V14MoAl [P4/mmm], neutral Va_V defect, V-rich chemical potentials; ML-r2SCAN; formation energy: 2.23 eV
Cs3InSb2 [P21/c]; ML-r2SCAN+rVV10; shear modulus: 4.86 GPa
Sr5Si3 on top of InP(100); ML-r2SCAN with HSE06 band edges (remark: this method failed a lab check); electron barrier: 0.22 eV
WSe2(0001) (P6_3/mmc)/Ge(110) (Fd-3m) heterojunction, coincidence cell 2; ML-r2SCAN+rVV10 with HSE06 band edges; valence offset (film less substrate): -0.58 eV